crystal; symmetry; system; functional; E_form [eV]
Sc₃Al₅O₁₂; Ia3̄d; neutral missing O atom (v_O), O-rich; ML-DFT-r2SCAN; 6.7
CaHf(AsO₄)₂; C2/m; neutral missing O atom (v_O), O-rich; ML-DFT-r2SCAN; 2.3
Co3Ni12Ge2Sb5; R3m; neutral Co vacancy, Co-rich; ML-DFT-r2SCAN; -0.2
RbBiSe2; R-3m; neutral Se vacancy, Se-rich; ML-r2SCANh; 2.6
Pt₇B₃; P6₃mc; neutral missing B atom (v_B), B-rich; ML-DFT-r2SCAN; 0.2
Sr₂NiFeN₂; P4₂/mnm; neutral missing N atom (v_N), N-rich; ML-DFT-r2SCAN; 3.3
AgBa₂O(GaO₃); P2₁/c; neutral missing O atom (v_O), O-rich; ML-DFT-HSE06; 3.4
AgW₆Te₆; Cmme; neutral missing W atom (v_W), W-rich; ML-DFT-r2SCAN; 2.0
CuNiO₂; P2/m; neutral missing O atom (v_O), O-rich; ML-DFT-r2SCAN; 2.7
YbCd₂N₂; P3̄m1; neutral missing N atom (v_N), N-rich; ML-DFT-r2SCAN; 0.7
Sr₂RuO₄ (distrontium ruthenate); I4/mmm; neutral missing O atom (v_O), O-rich; ML-DFT-r2SCAN; 3.8
Al₄SbP₃; P4̄3m; neutral missing P atom (v_P), P-rich; ML-DFT-r2SCAN; 4.0
ZnHf2N3; R-3m; neutral N vacancy, N-rich; ML-DFT-r2SCAN; 2.9
RbCrP₂S₇; C2; neutral missing Rb atom (v_Rb), Rb-rich; ML-r2SCAN+rVV10; 4.4
PbLa₄SnS₈; I4̄2d; neutral missing Sn atom (v_Sn), Sn-rich; ML-r2SCAN+rVV10; 0.8
CsCa₂Nb₃O₁₀; P4/mmm; neutral missing O atom (v_O), O-rich; ML-DFT-r2SCAN; 4.1
Cd₃Mn₂O₈; R3̄m; neutral missing Cd atom (v_Cd), Cd-rich; ML-r2SCAN+U; 4.4
Ag₂ZnGeS₄; I4̄; neutral missing S atom (v_S), S-rich; ML-DFT-r2SCAN; 2.0
Mg₂HgBeTe₄; I4̄2m; neutral missing Te atom (v_Te), Te-rich; ML-DFT-HSE06; 2.3
BiMn₃Ti₄O₁₂; Im3̄; neutral missing O atom (v_O), O-rich; ML-r2SCAN+U; 5.0
SrLa5Al8Th2O24; P-4m2; neutral O vacancy, O-rich; ML-DFT-r2SCAN; 6.6
RbPdPu₂S₄; Cmcm; neutral missing S atom (v_S), S-rich; ML-DFT-r2SCAN; 3.0
Na2PbSnS4; Pmn21; neutral Pb vacancy, Pb-rich; ML-r2SCAN+rVV10; 3.6
Ca₂RuOsO₆; P2₁/m; neutral missing Ru atom (v_Ru), Ru-rich; ML-DFT-r2SCAN; 1.4
As₂SbSe₃; P3̄m1; neutral missing As atom (v_As), As-rich; ML-r2SCAN+rVV10; 0.6
Sc₃Zr₂Al₃; Immm; neutral missing Zr atom (v_Zr), Zr-rich; ML-DFT-r2SCAN; 1.7
SrSiN₂; I4̄2d; neutral missing N atom (v_N), N-rich; ML-DFT-PBEsol; 4.9
NaInRu₂O₆; C2/c; neutral missing O atom (v_O), O-rich; ML-DFT-r2SCAN; 3.2
MnCoC; P2₁/c; neutral missing C atom (v_C), C-rich; ML-DFT-r2SCAN; 0.3
Zr₈ONi₂; C2/m; neutral missing O atom (v_O), O-rich; ML-DFT-r2SCAN; 6.0
BaNi₃CoO₈; R3̄m; neutral missing Ba atom (v_Ba), Ba-rich; ML-r2SCAN+U; 8.9
BiBaSe₂; C2/m; neutral missing Bi atom (v_Bi), Bi-rich; ML-r2SCAN+rVV10; 0.4